Surrogate-model predictions (not simulated directly).

Calculations on NaNbO3/SrTixGe1−xO3 (x = 0.75) grown on SrTiO3(001) with an ML model of a dielectric-dependent hybrid+SOC (remark: this method failed a lab check) yield a valence-band offset (NaNbO3 minus SrTi0.75Ge0.25O3) of -0.31 eV.

Calculations on SrZrxHf1−xO3 (x = 0.25)/LaScO3 grown on SrTiO3(001) with an ML model of a dielectric-dependent hybrid+SOC (remark: this method failed a lab check) yield a valence-band offset (SrZr0.25Hf0.75O3 minus LaScO3) of -0.53 eV.

Calculations on β-Al0.25In0.5Ga1.25O3/β-AlInxGa1−xO3 (x = 0.5) grown on β-Al0.25In0.5Ga1.25O3(010) with an ML model of a dielectric-dependent hybrid+SOC (remark: this method failed a lab check) yield a valence-band offset (β-Al0.25In0.5Ga1.25O3 minus β-AlIn0.5Ga0.5O3) of 0.18 eV.

With an ML model of a dielectric-dependent hybrid+SOC, we obtain for BiAlxY1−xO3 (x = 0.25)/KTaxNb1−xO3 (x = 0.25) grown on SrZr0.5Sn0.5O3(001) (remark: this method failed a lab check) a valence-band offset (BiAl0.25Y0.75O3 minus KTa0.25Nb0.75O3) of 0.56 eV.

With an ML model of a dielectric-dependent hybrid+SOC, we obtain for SrTiO3/KTa0.75Nb0.25O3 on SrSnO3(001) (remark: this method failed a lab check) a valence-band offset (SrTiO3 minus KTa0.75Nb0.25O3) of 0.32 eV.

Calculations on β-Al0.5Ga1.5O3/β-Al0.5In0.25Ga1.25O3 on β-AlIn0.25Ga0.75O3(001) with an ML model of a dielectric-dependent hybrid+SOC (remark: this method failed a lab check) yield a valence-band offset (β-Al0.5Ga1.5O3 minus β-Al0.5In0.25Ga1.25O3) of -0.05 eV.

With an ML model of a dielectric-dependent hybrid+SOC, we obtain for LaxBi1−xInO3 (x = 0.5)/PbTiO3 grown on KTa0.5Nb0.5O3(001) (remark: this method failed a lab check) a valence-band offset (La0.5Bi0.5InO3 minus PbTiO3) of -0.31 eV.

With an ML model of a dielectric-dependent hybrid+SOC, we obtain for LaScO3/SrHfO3 grown on BaTiO3(001) (remark: this method failed a lab check) a valence-band offset (LaScO3 minus SrHfO3) of 0.56 eV.

Calculations on BaTiO3/KxAg1−xSbO3 (x = 0.5) grown on Ba0.5Ca0.5TiO3(001) with an ML model of a dielectric-dependent hybrid+SOC (remark: this method failed a lab check) yield a valence-band offset (BaTiO3 minus K0.5Ag0.5SbO3) of -0.18 eV.

With an ML model of a dielectric-dependent hybrid+SOC, we obtain for β-(AlxGa1−x)2O3 (x = 0.625)/β-Al0.5In0.25Ga1.25O3 grown on β-Al0.5Ga1.5O3(010) (remark: this method failed a lab check) a valence-band offset (β-Al1.25Ga0.75O3 minus β-Al0.5In0.25Ga1.25O3) of -0.18 eV.

Calculations on LaScO3/SrHfxTi1−xO3 (x = 0.25) grown on KTaO3(001) with an ML model of a dielectric-dependent hybrid+SOC (remark: this method failed a lab check) yield a valence-band offset (LaScO3 minus SrHf0.25Ti0.75O3) of -0.06 eV.

Calculations on K0.5Ag0.5NbO3/LaScO3 on SrTiO3(001) with an ML model of a dielectric-dependent hybrid+SOC (remark: this method failed a lab check) yield a valence-band offset (K0.5Ag0.5NbO3 minus LaScO3) of 0.41 eV.